crystal	space group	method	remark	highest Γ-point phonon frequency [cm^-1]
AgK2As	Cmcm, no. 63	ML-r²SCAN	without LO-TO splitting	223
Mg7CuPt2O12	P-3m1	ML-r²SCAN	without LO-TO splitting	662
TmGa2Si2	P-3m1	ML-r²SCAN	without LO-TO splitting	338
HgKRb2F6	P2, no. 3	ML-PBEsol+U	without LO-TO splitting	446
NaLi2HfTaN4	P222	ML-r²SCAN	without LO-TO splitting	874
Rb6I2BrCl3	C2/m, no. 12	ML-r²SCAN+rVV10	without LO-TO splitting	154
InTe2Se	P21/c, no. 14	ML-r²SCAN+rVV10	without LO-TO splitting	207
Mo2Sn2CoF15	P63, no. 173	ML-r²SCAN+U	without LO-TO splitting	662
C16H30Al2N2O2	P-1, no. 2	ML-r²SCAN+rVV10	without LO-TO splitting	3255
Ag3Sr10Na3Se5S8	Pnma, no. 62	ML-r²SCAN	without LO-TO splitting	275
Na3LiSi8BiB3O24	P1, no. 1	ML-r²SCAN	without LO-TO splitting	1275
Ni3MgSi2	P6422, no. 181	ML-r²SCAN	without LO-TO splitting	443
NaAg11V12F72	C2/m	ML-r²SCAN	without LO-TO splitting	766
CoFeSb4	C2/m, no. 12	ML-r²SCAN+rVV10	without LO-TO splitting	269
SnMgAg2S4	P-42m, no. 111	ML-r²SCAN	without LO-TO splitting	361
RhSr2SbO6	C2/m, no. 12	ML-r²SCAN	without LO-TO splitting	735
Zn2HgS3	Fdd2, no. 43	ML-r²SCAN+rVV10	without LO-TO splitting	334
Sn6GeO8	P63mc, no. 186	ML-r²SCAN	without LO-TO splitting	727
RaNiNpO6	C2	ML-r²SCAN+U	without LO-TO splitting	710
Pr5C2Cl9	C2, no. 5	ML-r²SCAN	without LO-TO splitting	1171
GdBi7O12	I212121, no. 24	ML-r²SCAN	without LO-TO splitting	608
Mo7SeBr16Cl8	P21, no. 4	ML-r²SCAN+U+rVV10	without LO-TO splitting	361
Zn2PtNi5	P-4m2, no. 115	ML-r²SCAN	without LO-TO splitting	278
AuPt2Kr2F16	P-1, no. 2	ML-r²SCAN+rVV10	without LO-TO splitting	707